formula; space group; case; method; remark; (-/0) acceptor level above the valence band [eV]
SrGe2Si2O7; No. 148; interstitial Ge; ML-HSE; further charges may be stable; 3.3
stannite SnCdAg2Se4; -; Li incorporated on the Cd sublattice; ML-HSE; further charges may be stable; 0.0
AlSr3P3; No. 64; Li incorporated on the Sr sublattice; ML-r2SCAN+rVV10 with HSE06 band edges; further charges may be stable; 0.3
GaLiSi2O6 clinopyroxene; No. 15; Li monovacancy; ML-r2SCAN with HSE06 band edges; further charges may be stable; 1.6
Mn2YS4; No. 2; S monovacancy; ML-DD-RSH-CAM; further charges may be stable; 1.9
Pr5Si2O17Se3F; No. 2; C incorporated on the O sublattice; ML-r2SCAN with HSE06 band edges; "further charges may be stable; 4f levels left out"; 3.2
YAsO4; No. 141; N incorporated on the O sublattice; ML-r2SCAN with HSE06 band edges; further charges may be stable; 3.0
ScCuBaTe2Se; No. 63; Tm incorporated on the Ba sublattice; ML-r2SCAN+rVV10 with HSE06 band edges; "further charges may be stable; 4f levels left out"; 1.2
MgCd3O4; P-43m; Cl on O's site; ML-r2SCAN with HSE06 band edges; further charges may be stable; 2.4
InCdAsS; No. 160; Li incorporated on the Cd sublattice; ML-HSE; further charges may be stable; 0.0
ZnP2; No. 14; Se incorporated on the P sublattice; ML-DD-RSH-CAM; further charges may be stable; 1.2
GaTe; No. 194; C incorporated on the Te sublattice; ML-HSE; further charges may be stable; 0.1
VTaO5; No. 85; vanadium antisite on the Ta site; ML-r2SCAN with HSE06 band edges; further charges may be stable; 2.4
NbGaBa2O6; No. 225; Pm incorporated on the Ba sublattice; ML-r2SCAN with HSE06 band edges; "further charges may be stable; 4f levels left out"; 4.4
ZnCdSe2; No. 33; Li incorporated on the Zn sublattice; ML-DD-RSH-CAM; further charges may be stable; 0.2
ScAgBaTe2Se; No. 63; Mg incorporated on the Sc sublattice; ML-DD-RSH-CAM; further charges may be stable; 0.0
Zn4P6N12Se; No. 4; Se antisite on the Zn site; ML-DD-RSH-CAM; further charges may be stable; 3.4
GeMoSe4; P1; Se vacancy; ML-DD-RSH-CAM; further charges may be stable; 1.0
SnGa2Te; No. 122; N incorporated on the Te sublattice; ML-r2SCAN+rVV10 with HSE06 band edges; further charges may be stable; 0.0
Al3BiTe3; No. 166; Te monovacancy; ML-HSE; further charges may be stable; 1.0
Lu5Gd2Nd3Te15; No. 4; Mg incorporated on the Lu sublattice; ML-r2SCAN+rVV10 with HSE06 band edges; "further charges may be stable; 4f levels left out"; 0.0
AgNi4Na2KO8; No. 2; K antisite on the Ni site; ML-r2SCAN with HSE06 band edges; further charges may be stable; 0.7
Zn2GeP4; No. 62; P monovacancy; ML-r2SCAN with HSE06 band edges; further charges may be stable; 0.7
Si3N4; P63/m; Al on Si's site; ML-HSE; further charges may be stable; 0.5
GaAgOS; No. 24; S monovacancy; ML-HSE; further charges may be stable; 1.7
Al17O21As3; No. 1; As monovacancy; ML-HSE; further charges may be stable; 3.5
Pb2K2O3; No. 199; O monovacancy; ML-DD-RSH-CAM; further charges may be stable; 2.9
InZn3LaS5; No. 1; La monovacancy; ML-DD-RSH-CAM; further charges may be stable; 0.5
ZnGa2GeS4; No. 31; S monovacancy; ML-HSE; further charges may be stable; 1.7
ZnSe; F-43m; Li on Zn's site; ML-HSE; further charges may be stable; 0.1
TaGaSr2O6; No. 87; Si incorporated on the Ta sublattice; ML-r2SCAN with HSE06 band edges; further charges may be stable; 1.1
RaZnC2O6; No. 167; O monovacancy; ML-r2SCAN with HSE06 band edges; further charges may be stable; 4.8